Estimates, from a fitted model

For each compound: ML-estimated enthalpy of formation [eV/atom]; ML-estimated average atomic volume [Å³ per atom]; ML-estimated highest optical phonon frequency [cm⁻¹]
ZnSn is -0.02 22 150
indium monoxide is -1.59 17.5 500
titanium dicarbide is -0.37 9.5 990
NaCr$_{11}$O$_{17}$ is -2.33 10.1 700
Ge$_{1.13}$Sb$_{0.9}$P$_{0.1}$ is -0.03 25 260
CoIr$_7$ is 0.02 13.8 210
MnIn2 is -0.08 21 200
Ca$_2$VGaN$_4$ is -1.11 13.5 870
Cd$_4$O$_3$ is -1.08 15.4 500
AuSe$_2$ is -0.05 23 220
KVH6 is -0.11 11.2 1900
Rh$_{0.67}$Se$_{1.88}$S$_{0.12}$ is -0.45 19.3 320
Br2CaH4O2 is -1.52 15.3 2700
CoVO4 (Pnma) is -1.87 11.4 920
ErRhO$_3$ (Pnma, orthorhombic) is -2.52 11.2 650
Al$_{0.85}$Ga$_{0.15}$I$_3$ is -0.80 42 390
Ag2Sb is 0.01 20 150
Y$_3$Ho$_2$Al$_3$O$_{12}$ is -3.78 12.5 810
Ca5Fe5O14 is -2.31 11.0 600
Lu$_6$RhO$_{12}$ is -3.33 12.6 710
CsLuF$_4$ (P-6, hexagonal) is -3.93 18.1 460
Cd$_2$N$_3$ is 0.37 15.1 1300
Au$_4$C$_3$ (R-3m, rhombohedral) is 0.64 15.7 1100
Yb$_7$Ge$_3$ is -0.66 27 170
CaSbCl$_5$ is -1.71 29 300
Ba$_2$CdCu$_2$F$_{10}$ is -2.90 14.3 550
LaCd11 is -0.14 23 160
Hg$_2$Ga$_2$Te$_5$ is -0.32 31 220
SnIn$_2$ is -0.04 27 110
Ru3As4 is -0.35 15.9 330
Ba2ZnF6 is -3.68 15.2 470
Nb$_{7.04}$Ni$_{5.96}$ is -0.23 14.4 330